crystal, symmetry, method, remark, result
Hf₂TiZn₃As₆ (011̄2) surface, "R32, rhombohedral", ML-r2SCAN+rVV10, -, surface formation energy 0.82 J/m^2
amorphous Zn-Al-O (cation ratio Zn:Al = 56:44), -, ML-r2SCAN+rVV10, a learned potential made the glass, gravimetric density 4.29 g cm⁻³